Learned estimates of DFT results for possibly hypothetical materials.

* Sc4HfAl3 (space group P4/mmm): ML-r2SCAN meta-GGA density 4.54 g/cm³